Rh3Mn (Pm-3m, no. 221), Rh vacancy migration, path: the easiest
functional: ML-r2SCAN on a learned potential's paths
migration barrier: 1.50 eV

W2UNa2O10 (P-1, no. 2)
functional: ML-r²SCAN
mean electron mass: 25.2 m_e

double perovskite PtMgLa2O6, N-on-O substitution (N_O)
functional: ML-r2SCAN with HSE06 band edges
remark: further charges may be stable
transition level above valence band (+1/0): 1.04 eV

BaNiGa6 (P4/mmm), (101) surface
functional: ML-r2SCAN+D4
work function: 3.05 eV

RuGa(001) slab (P4/nmm, no. 129)
functional: ML-RPBE
adsorption energy of H by RPBE: -0.18 eV

two-layer ScInS6
functional: ML-r2SCAN+rVV10
remark: this method failed a lab check
work of separation: 0.299 J/m²

1L α-In2Se3 (tetrahedral In down)/Ag(111) interface
functional: ML-r2SCAN+rVV10 with HSE06 band edges
remark: this method failed a lab check
electron barrier: 0.17 eV

SrAg2 (P6/mmm), (11-20) surface
functional: ML-RPBE
adsorption energy of OH by RPBE: -1.14 eV

Al0.25Ga0.75Sb/AlAs0.375Sb0.625 on GaSb(001)
functional: ML-HSE06 with spin–orbit coupling
remark: this method failed a lab check
electron barrier from the first layer into the second: -0.02 eV

Tm0.8Y0.2O1.5 gate dielectric on 4H-SiC
functional: ML-r2SCAN with hybrid band edges
remark: a learned potential made the glass; this method failed a lab check; 4f levels left out
electron barrier: -0.06 eV

In0.875Al0.125As0.6875P0.3125/ZnSe heterostructure (substrate: GaAs(001))
functional: ML-HSE06 with spin–orbit coupling
remark: this method failed a lab check
electron barrier from the first layer into the second: 0.44 eV

F-43m SiC(110) on Pm-3m BaSnO3(110)
functional: ML-r2SCAN+rVV10 with HSE06 band edges
valence offset (film less substrate): 2.01 eV

LuRbCs2H6 (Fm-3m, no. 225)
functional: ML-r2SCANh
estimated band gap: 4.00 eV

PbS (Pbcm, no. 57), Na-on-Pb substitution (Na_Pb)
functional: an ML model of the study of a defect (r2SCAN+rVV10, against HSE06's band edges, with one trapped carrier's self-interaction removed)
remark: further charges may be stable
defect's formation energy in mid-gap, under the growth that favours it: 0.01 eV

amorphous B48Si52 at 1.993 g/cm³
functional: ML-r2SCAN+rVV10
remark: a learned potential made the glass
Young's modulus: 113 GPa

two-layer VOF3
functional: ML-r2SCAN+rVV10
remark: this method failed a lab check
work of separation: 0.230 J/m²

C7H12BrSbO6 (P-1, no. 2)
functional: ML-r2SCAN+rVV10
estimated band gap: 4.22 eV

1L PdS2/Cu(111) interface
functional: ML-r2SCAN+rVV10 with HSE06 band edges
remark: this method failed a lab check
electron barrier: 0.58 eV

V2AlC(0001)/TiO2(110) [P4_2/mnm], lattice match 2
functional: ML-r2SCAN+rVV10
remark: this method failed a lab check
work of separation: 2.69 J/m²

V4MgN5 (Immm, no. 71)
functional: ML-r2SCAN, quasi-harmonic to first order
mean linear thermal expansion at 300 K by r2SCAN: 7.6 10⁻⁶/K

In2ZnO4 (Imma, no. 74), Zn self-interstitial (Zn_i), optimal growth conditions for forming the defect
functional: ML-r2SCAN with HSE06 band edges
remark: further charges may be stable
formation energy with Fermi level in mid gap: -0.74 eV

In0.375Ga0.625N/Mg0.25Zn0.75O on ZnO(0001)
functional: ML-HSE06 with spin–orbit coupling
remark: this method failed a lab check
electron barrier from the first layer into the second: 0.91 eV

crystalline Y3CuC4–Al2O3 interface
functional: ML-r²SCAN
remark: a learned potential made the glass; this method failed a lab check
effective work function: 3.46 eV

Hf5P4(120) slab (I4/m, no. 87)
functional: ML-r²SCAN
work function: 3.70 eV

InCa2O3 (Immm, no. 71)
functional: ML-r²SCAN
energy of formation: -2.54 eV/atom

Au2AgMg (R3, no. 146)
functional: ML-r²SCAN
plasma frequency: 7.03 eV

a-SiO2/a-HfO2 interface with Sr–Ce oxide interlayer (cation ratio 75:25)
functional: ML-r²SCAN
remark: a learned potential made the glass; this method failed a lab check; the HfO2 is largely crystalline
threshold shift: -0.912 V

ThN(100)/MgCN2(01-12) stack
functional: ML-r2SCAN+rVV10 with HSE06 band edges
remark: this method failed a lab check
electron barrier: 0.99 eV

W3Ta–Al2O3 interface
functional: ML-r²SCAN
remark: a learned potential made the glass; this method failed a lab check
effective work function: 3.98 eV

amorphous Hf52Al48 oxynitride with 43% N
functional: ML-r2SCAN with HSE06's shift
remark: a learned potential made the glass; this method failed a lab check
estimated Tauc gap: 3.74 eV

amorphous Sn65In27Al8 oxide
functional: ML-r2SCAN+rVV10
remark: a learned potential made the glass
formation energy: -1.85 eV/atom

ScB2N4 (P-3m1), (0001) surface
functional: ML-r²SCAN
work function: 6.52 eV